Estimates from a network trained on simulations for materials that may not exist (not first-principles results):

We ran ML-r2SCAN+rVV10 on Pb(HF2)F3 [C2/c] and found that its formation enthalpy with spin-orbit coupling is -2.02 eV/atom.